{"formula": "La2PdCd6", "sg": "C2/m", "xc": "ML-r2SCAN", "imaginary permittivity ε″ at 633 nm": 17.1}
{"formula": "Zn3MnMg", "sg": "Pmma, orthorhombic", "xc": "ML-r2SCAN", "imaginary permittivity ε″ at 633 nm": 26.7}